Machine-learning estimates, not calculations

Calculations on cubic V (110) covered by cubic ScNi₂ (111) with estimated r2SCAN+rVV10 yield an ideal work of separation of 5.07 J/m^2.
Calculations on trigonal Sb₂Te (0001) covered by orthorhombic IrGe (011) with estimated r2SCAN+rVV10 yield an ideal work of separation of 1.09 J/m^2.
Calculations on rhombohedral RbLaO₂ (0001) covered by monoclinic BaO₂H₂ (001) with estimated r2SCAN+rVV10 yield an ideal work of separation of 0.5 J/m^2.
With estimated r2SCAN+rVV10, we obtain for monoclinic Pt₅Se₄ (001) covered by hexagonal TiSe (101̄0) an ideal work of separation of 0.85 J/m^2.
With estimated r2SCAN+rVV10, we obtain for P63/mmc La(0001) on R-3 CrBr3(0001) (remark: this method failed a lab check: work of separation) an ideal work of separation of 0.78 J/m^2.
With estimated r2SCAN+rVV10, we obtain for R-3c TeO3(01-12) on R-3c Cr2O3(10-11) an ideal work of separation of 2.44 J/m^2.
With estimated r2SCAN+rVV10, we obtain for tetragonal Ta₅Si₃ (110) covered by hexagonal Ti (0001) an ideal work of separation of 5.09 J/m^2.
With estimated r2SCAN+rVV10, we obtain for rhombohedral MgAl₂Se₄ (0001) covered by trigonal HfSe₂ (0001) an ideal work of separation of 0.26 J/m^2.
With estimated r2SCAN+rVV10, we obtain for a film of Li (110) on Si-ended V₃Si (111) (remark: this method has passed no lab check, and failed one on pairs that react) an ideal work of separation of 2.1 J/m^2.
Calculations on trigonal TiSe₂ (0001) covered by cubic Al (110) with estimated r2SCAN+rVV10 yield an ideal work of separation of 0.87 J/m^2.
With estimated r2SCAN+rVV10, we obtain for cubic RbCaF₃ (110) covered by cubic PdSb₂ (100) (remark: this method failed a lab check: work of separation) an ideal work of separation of 0.34 J/m^2.
Calculations on cubic Nb (100) covered by rhombohedral NiS (101̄1) with estimated r2SCAN+rVV10 yield an ideal work of separation of 4.55 J/m^2.
With estimated r2SCAN+rVV10, we obtain for tetragonal Ba₂OTe (001) covered by tetragonal HfH₂ (112) (remark: this method failed a lab check: work of separation) an ideal work of separation of 0.89 J/m^2.
Calculations on Pm-3m LaPd3(110) on Im-3m Nb(100) with estimated r2SCAN+rVV10 yield an ideal work of separation of 4.13 J/m^2.
Calculations on a film of Cu₃Au (111) on Ca-ended CaTiO₃ (010) with estimated r2SCAN+rVV10 (remark: this method failed a lab check: a work of adhesion's change between two substrates) yield an ideal work of separation of 0.97 J/m^2.
Calculations on cubic Pt (110) covered by orthorhombic ZrSi₂ (001) with estimated r2SCAN+rVV10 yield an ideal work of separation of 4.76 J/m^2.